# A fitted model's guesses

ML-r²SCAN predicts that P1 Pd1 Zr1 (F-43m) has a modulus of elasticity of 106 GPa.
ML-r²SCAN gives K2Rb3Be5Sb5 (Pc) a modulus of elasticity of 37 GPa.
ML-r²SCAN gives Li14 Mn1 Se5 (Cmcm) a modulus of elasticity of 54 GPa.
ML-r2SCAN+rVV10 predicts that I2 O12 Pb1 Si4 (P1) has a modulus of elasticity of 76 GPa.